Throughout this document, values are a machine-learned model's estimates of what the named functional would produce, not calculations or measurements. Some random noise has been added.

Note on Sn(100) on SnO2(101) (rutile structure) with 6.4e14 C atoms per square centimetre where the two meet (remark: this method failed a lab check: a work of adhesion's change between two substrates): relaxed work of separation (cost per unit area of detaching the film, with the impurity on the more favourable face) with estimated r2SCAN+rVV10 is 0.4 J/m².
The value we adopt for the estimated r2SCAN+rVV10 work of separation of Ru(0001) on MgGa2O4(001) (spinel structure) with H at a dose of 1.3e15 cm^-2 between them (remark: this method failed a lab check: a work of adhesion's change between two substrates) is 0.4 J/m².
Our estimated r2SCAN+rVV10 estimate of the interfacial work of separation for Sn(100)/Si-ended Ti3SiC2(0001) (312 MAX structure) with P at 10.3 atoms per nm² between film and substrate (remark: this method has passed no lab check, and failed one on pairs that react) is about 0.4 J/m2.
Estimated r2SCAN film-substrate work of separation (including relaxation, with the impurity remaining on the surface where it is more stable) for the interface between Fe(110) and α-MoB-type MoB(112) containing 6.9 C atoms per square nanometre (remark: not checked against measurements): about 3.7 J/m².
Checked the estimated r2SCAN+rVV10 film-substrate work of separation (including relaxation, with the impurity remaining on the surface where it is more stable) for Ru(0001)/Ni2B(101) (CuAl2 structure) with an amount of C equivalent to 0.55 ML between film and substrate (remark: this method has passed no lab check, and failed one on pairs that react) and got 4.4 J/m².
Estimated relaxed work of separation (impurity left on the energetically preferred surface) for a film of Mo(110) on Fe2P-type Pd2Si(10-11) with O at a coverage of 0.83 ML at the interface (remark: not checked against measurements) (estimated r2SCAN): 0.62 J/m2.
The estimated r2SCAN functional places the work of separation for Cu(111) on shcherbinaite-type V2O5(001) with 0.43 ML of N between them (remark: not checked against measurements) at 0.1 J/m².
Note on the In(101)/tetragonal zirconia-type ZrO2(001) junction incorporating F at 3/4 monolayer coverage (remark: this method failed a lab check: a work of adhesion's change between two substrates): interfacial work of separation with estimated r2SCAN+rVV10 is 1.2 J/m².
The relaxed work of separation (cost per unit area of detaching the film, with the impurity on the more favourable face) that estimated r2SCAN+rVV10 assigns to TiN(001) (rock salt structure) covered first with 0.89 ML of S and then with Mg(0001) (remark: this method has passed no lab check, and failed one on pairs that react) is 0.76 J/m2.
The estimated r2SCAN number for the work of separation of the Re(0001)/MoO2(010) (tugarinovite structure) interface with 6.2e14 atoms/cm² of O (remark: not checked against measurements) is about 1.1 J/m².
The film-substrate work of separation (including relaxation, with the impurity remaining on the surface where it is more stable) obtained with estimated r2SCAN for a layer of Cr(110) on a substrate of NiGe(210) (MnP structure) with 1.1e15 H atoms per square centimetre sandwiched between them (remark: not checked against measurements) is 1.59 J/m2.
Estimated r2SCAN | Sn(100) bonded to rock salt-type NbC(001) with 3.6 B atoms per square nanometre in between (remark: not checked against measurements) | film-substrate work of separation (including relaxation, with the impurity remaining on the surface where it is more stable) | 0.9 J/m2
Result for Co(0001) on rock salt-type TiN(110) with a sheet density of 3.2e14 Si atoms per cm² where the two meet (remark: this method has passed no lab check, and failed one on pairs that react), estimated r2SCAN+rVV10 level, work of separation: 2.8 J/m².
We report the estimated r2SCAN+rVV10 separation energy per unit area (after relaxation, impurity kept on the side that minimizes the energy) for the W(110)/SiO2(111) (α-cristobalite structure) interface with 5.7 Cr atoms per square nanometre (remark: this method failed a lab check: a work of adhesion's change between two substrates) as 2.1 J/m2.
The estimated r2SCAN+rVV10 number for the relaxed interfacial work of separation of Bi(0001) on CoSi2(111) (fluorite structure) with 7.4e14 atoms/cm² of B trapped beneath the film (remark: this method has passed no lab check, and failed one on pairs that react) is about 1.1 J/m2.
The relaxed work of separation (impurity left on the energetically preferred surface) that estimated r2SCAN+rVV10 assigns to a layer of Sn(100) on a substrate of SiO2(111) (α-cristobalite structure) with Zr impurities at 1.2e15 cm⁻² sandwiched between them (remark: this method failed a lab check: a work of adhesion's change between two substrates) is 2.11 J/m².
Our estimated r2SCAN+rVV10 estimate of the impurity-modified work of separation for the W(110)/B-ended Mo2B(001) (CuAl2 structure) boundary decorated with 13.1 atoms of Zr per square nanometre (remark: this method has passed no lab check, and failed one on pairs that react) is 4.8 J/m2.
